Estimates, from a fitted model

For each compound: ML-estimated E_g [eV]; ML-estimated total thermal conductivity [W/(m K)]; ML-estimated enthalpy of formation from the elements [eV/atom]; ML-estimated linear thermal expansion coefficient [10⁻⁶/K]
Li4CdAs2 (R-3m, #166): 1.38 2.52 -0.67 21
NiS0.7Se0.3: 0.06 9.0 -0.46 15
Sm3B(SeO)3 (P-1): 1.98 1.81 -2.74 11
BaZnSe3: 2.02 0.62 -1.29 15
TeH8I0.2N1.8Cl6: 2.91 0.83 -0.45 33
Sr5(FeO3)3F: 2.28 3.27 -2.71 12
K2La6Cd3Mo6O25: 1.60 2.06 -2.64 11
LiBiO3: 2.45 4.59 -1.36 16
TlYS2: 2.08 1.46 -1.69 16
Cd3AsSe4I: 2.14 0.56 -0.49 16
Ba2Al0.5Y0.5TaO6: 4.51 2.26 -3.46 9
Co2.1Ni0.9O4: 1.40 8.0 -1.35 9
CsTa3S2O12: 3.94 2.37 -2.39 10
Ba2Sr0.02Ca0.98Ga2As4: 0.73 1.03 -0.98 14
PbS2 (P42/mnm): 1.07 1.53 -0.36 15
Sb2SeO2: 1.48 1.49 -1.03 17
In4HgAs4Se: 0.25 2.20 -0.29 5.6
Ba2P2ZnO8: 6.20 1.75 -2.97 12
Ba3Ce3Ag3P8S29: 2.45 0.83 -1.08 13
TmScSiO4: 5.08 3.16 -3.64 7.2
TeAsOs: 0.69 8.7 -0.26 7.9
AgY0.9Sc0.1Se2: 1.79 0.70 -1.37 13
F4PdTl2: 2.31 0.98 -1.73 27
TbCuO2: 3.34 5.9 -2.63 3.5